Estimates for ideal, clean interfaces

BAs (100) with a Mo3Si (100) overlayer by ML-predicted r2SCAN+rVV10 (remark: this method failed a lab check: work of separation) => work of separation 3.23 J/m²
hexagonal GaN (11-20) with a CsAgO (110) overlayer by ML-predicted r2SCAN+rVV10 => work of separation 0.55 J/m²
I41/amd Mo2N(001) on Fm-3m PaN(111) by ML-predicted r2SCAN+rVV10 => work of separation 4.35 J/m²
MgMoN2 (0001) with a TiN (100) overlayer by ML-predicted r2SCAN+rVV10 (remark: this method failed a lab check: work of separation) => work of separation 1.54 J/m²
VP (10-10) with a Mo3Ge (100) overlayer by ML-predicted r2SCAN+rVV10 => work of separation 3.32 J/m²
Nb3Sn (111) with a body-centered cubic W (111) overlayer by ML-predicted r2SCAN+rVV10 => work of separation 5.87 J/m²
cubic CdSe (100) with a LuRh2 (100) overlayer by ML-predicted r2SCAN+rVV10 (remark: this method failed a lab check: work of separation) => work of separation 1.89 J/m²
P6/mmm YGa2(10-11) on R-3m PdCoO2(01-12) by ML-predicted r2SCAN+rVV10 => work of separation 2.28 J/m²